Estimates, from a fitted model

Table. ML-estimated band gap energy [eV].
NaErSe₁.₉₉O₀.₀₁: 3.14
Na₃Sb₀.₂₅P₀.₇₅: 1.25
BiCrMoO₆ (bismuth chromium molybdenum oxide) (P4₂nm, no. 102): 1.67
MnLiSO₅: 2.54
Li2SrSiS4: 4.34
C₄K₁₃O₂N₅Cl₂: 3.68
Cs4BiSb3Se7: 1.01
Co0.3Rh2.7O4: 1.72
ScTlO₂ (scandium thallium oxide): 2.55
Li₄IrS₅ (lithium iridium sulfide): 1.21
Nd₈Bi₂S₁₅ (neodymium bismuth sulfide): 1.62
Fe₂Tb₂S₂O₃: 1.71
InHgSbTe: 0.14
SrSn₀.₈₄Al₀.₁₆O₃ (strontium tin aluminum oxide): 4.31
FeSb₀.₅Bi₀.₅Se₃: 0.51
CsHgS₃Y (Cmcm, no. 63): 3.15
Li₂MgSn₃Se₈ (lithium magnesium tin selenide): 1.44
VP₃.₉₅As₀.₀₅: 0.05
Sn₀.₉₆B₀.₀₄O₂: 3.89
BaCu₁.₆Na₀.₄SnS₄: 1.96
Tl2Ge(SbSe3)2 (P-3): 1.07
Rb₃PSSe₃: 2.67
Cs₂Te₀.₇Se₀.₃Br₆: 2.17
SeP₂PbO₈: 4.59
RbMn₄As₃ (rubidium manganese arsenide): 0.99
Ba2GdYTe5: 1.29
Fe₀.₀₃Ni₀.₉₇I₂ (iron nickel iodide): 2.25
Mg₁.₅Ca₀.₅FeOsO₆ (P2₁/c, no. 14): 0.91
Hg₀.₁Ba₀.₉S (mercury barium sulfide): 3.19
Ge₀.₄Si₀.₆O₂: 7.09
Ag₀.₅Ge₀.₁Sn₀.₉Pb₁.₇₅S₄: 1.52
Sr3Sc2Ga2S2O5: 3.18